# Output of a DFT surrogate

Task: estimate the ML-r2SCAN+rVV10 result for I4/mmm SnF4(001) deposited on Fd-3m C(110), fit 2 (remark: this method failed a lab check).
Answer: work of separation 0.35 J/m²